# Estimates from a network trained on simulations for materials that may not exist (not calculations)

According to ML-DFT-r2SCAN, Ni5Ca6LiN6 (P2/m) has an imaginary part of the dielectric constant due to interband transitions at 0.5 eV of 9.8.
At the ML-DFT-r2SCAN level, PdMo2Ni5Nb2 (P4/mmm) shows a largest principal plasma frequency of 4.91 eV.
According to ML-DFT-r2SCAN, Pd2Ir25Zn3 (R-3) has a reflectivity for light of wavelength 450 nm of 71.0 %.
At the ML-DFT-r2SCAN level, MgZr4P6O24 (R-3) shows an E_ZPE of 92 meV per atom.
At the ML-DFT-r2SCAN level, amorphous Fe64Zr22B14 (remark: a learned potential made the glass) shows an average coordination number of 12.0.
According to ML-DFT-r2SCAN, Sc6GaS5 (C2/m) has a single-crystal elastic constant C13 of 61 GPa.
At the ML-DFT-r2SCAN level, Zr2NaN3 (C2/m) (T/K = 300) shows a heat-capacity-weighted anharmonic phonon linewidth as a percentage of frequency of 2.31.
At the ML-DFT-r2SCAN level, YAsTe (P4/nmm) shows a localized surface plasmon resonance quality factor −ε_1/ε_2 at 633 nm of 0.28.
According to ML-r2SCAN+rVV10, ordered Cs1.5Rb0.5ThTe3 (C2/m) has an estimated smallest direct gap of 2.08 eV.
According to ML-DFT-r2SCAN, Hf6ZnSi2 (P-62m) has a reflectivity for light of wavelength 450 nm of 48.3 %.
According to ML-DFT-HSE06, RbDySiS4 (P212121) (remark: 4f levels left out) has an estimated smallest direct gap of 3.93 eV.
At the ML-r2SCAN shifted to the HSE06 gap level, Mo3Zn2Na2O12 (P21/c) shows a photovoltaic efficiency limit of a 0.5 μm film from direct optical transitions of 0.0 %.
According to ML-DFT-r2SCAN, RhNi3Mg2 (R-3m) has a localized surface plasmon resonance quality factor −ε_1/ε_2 at 633 nm of 0.55.
At the ML-DFT-r2SCAN level, Ni3Rh2Ir (P4/mmm) shows a largest principal plasma frequency of 6.34 eV.
At the ML-DFT-r2SCAN level, Cu2RhGe (Fmmm) shows a reflectivity for light of wavelength 633 nm of 54.5 %.
According to ML-DFT-r2SCAN, LaYZrSc (P1) has an rms band velocity at the Fermi level of 2.01 ×10⁵ m/s.
At the ML-DFT-HSE06 level, BaSc2Te4 (Pnma) shows an estimated band gap in the presence of spin-orbit coupling of 0.77 eV.
At the ML-r2SCAN+rVV10 level, melt-quenched amorphous Y34.4B5.6O60 (remark: a learned potential made the glass) shows an average coordination number of the cations of 5.88.
At the ML-DFT-r2SCAN level, Cr2BiNaO8 (C2/c) shows a Weiss temperature of -3 K.
According to ML-DFT-r2SCAN, Cu3Sc2Ge (R-3m) has a reflectivity for light of wavelength 633 nm of 55.9 %.
According to ML-DFT-r2SCAN, Pt2V3Ti3 (Pmm2) has a single-crystal elastic constant C11 of 337 GPa.
At the ML-DFT-r2SCAN level, CoZrTiIr (Imm2) shows a DOS(E_F) of 0.557 per eV per atom.
According to ML-DFT-r2SCAN, Ag4ScY3 (P4/mmm) has an unscreened intraband plasma energy of 4.69 eV.
According to ML-DFT-r2SCAN, CsYOS (R-3m) has a valence-band hole effective mass within the ab plane of 1.21 m0.